Rough figures, taken from calculations and perturbed at random.

The approximate DFT (r2SCAN) functional places the migration barrier (in all three dimensions) for interstitial B (Bᵢ) diffusion in copper at 0.76 eV.
For Hf migration by the vacancy mechanism in BN (F-43m, zinc-blende, on B's site, paired with a vacancy of B, charge -2), approximate DFT (r2SCAN) gives the migration barrier (in all three dimensions) as 5.2 eV.
Note on diffusion of Rh-site Ga via Rh vacancies in rhodium metal: migration barrier (in all three dimensions) with approximate DFT (r2SCAN) is 1.95 eV.
The table lists the approximate hybrid DFT (HSE06) migration barrier (in all three dimensions) for interstitial Zr (Zrᵢ) diffusion in zinc selenide (doubly positive, unpaired electrons: 2) (remark: The search reached its limit of time before it had tried every likely hop, so a lower path is likelier than usual; If the spin changes on the way, to 0 unpaired electrons, the barrier in r2SCAN could be as low as 0.74 eV; If the spin changes on the way, to 0 unpaired electrons, the barrier in HSE06 could be as low as 0.90 eV) as about 1.8 eV.
For the migration barrier (in all three dimensions) for diffusion of N-site As via N vacancies in zinc-blende boron nitride (F4̄3m, singly positive), the approximate DFT (r2SCAN) value is 7.2 eV.
Approximate DFT (r2SCAN) predicts the migration barrier (within the (1 0 0) plane) for interstitial S (Sᵢ) diffusion in orthorhombic yttrium fluoride (Pnma, doubly negative) to be 1.38 eV.
Method: approximate DFT (r2SCAN); property: migration barrier (along [0 0 1]); structure: Si migration by the interstitial mechanism in GeO2 (P3121, α-quartz, charge +4) (remark: The lowest form's or the saddle's largest moves, in the smaller cell and then in HSE06, add up to over 0.8 Å, so HSE06's value is less sure); value: 0.88 eV.
Within approximate DFT (r2SCAN), the migration barrier (in all three dimensions) for interstitial Na (Naᵢ) diffusion in diamond-cubic carbon (Fd3̄m, singly positive) comes to about 1.41 eV.
For interstitial Mo (Moᵢ) diffusion in cuprite copper(I) oxide (Pn3̄m, doubly positive) (remark: The search reached its limit of time before it had tried every likely hop, so a lower path is likelier than usual), we find the approximate hybrid DFT (HSE06) migration barrier (in all three dimensions) to be about 0.81 eV.
Evaluating the migration barrier (within the (1 0 0) plane) for S migration by the interstitial mechanism in HfO2 (P21/c, monoclinic, charge -2) (remark: r2SCAN's barrier changed by +0.62 eV from the smaller supercell to the larger, so it may not be converged in the cell's size; The r2SCAN search in 240 sites also met a path whose top is at only about 1.2 eV) with approximate DFT (r2SCAN) gives 1.9 eV.
What does approximate DFT (r2SCAN) give for the migration barrier (in all three dimensions) of interstitial Ag (Agᵢ) diffusion in fluorite-type calcium fluoride (Fm3̄m, net charge 0, unpaired electrons: 1)? about 0.91 eV.
The table lists the approximate DFT (r2SCAN) migration barrier (along [0 0 1]) for interstitial Be (Beᵢ) diffusion in monoclinic hafnia (P2₁/c, doubly positive) as about 0.8 eV.
With approximate DFT (r2SCAN), the migration barrier (along [0 1 0]) for W migration by the interstitial mechanism in InGaZnO4 (P2/m, ordered crystalline, charge +6) (remark: In r2SCAN a form with the displaced host atom further from the guest, or the host further rearranged, lies up to 2.0 eV below the lowest compact form) is about 1.75 eV.
